* Li2CeY2B12P3 [R3m]: ML-DFT (r2SCAN) bulk resistivity at room temperature 29.4 micro-ohm cm